Calculated results with some random noise added

With approximate HSE06, we obtain for Nb on Hf's site next to interstitial O in monoclinic HfO2 in P21/c (remark: Nb_Hf–O_i(+1) is lower with its parts further apart) a (+1/+2) charge transition level above the VBM of 1 eV.
With approximate HSE06, we obtain for C on N's site next to C on N's site in wurtzite AlN in P63mc a (−2/−1) charge transition level above the VBM of 3.14 eV.